crystal; space group; method; result
Sn2BTe; R-3m; ML-r2SCAN+rVV10; mean sound speed 2.45 km/s
BaNdCuO2(CoO3); P4bm; ML-r2SCAN meta-GGA; highest phonon frequency 701 cm-1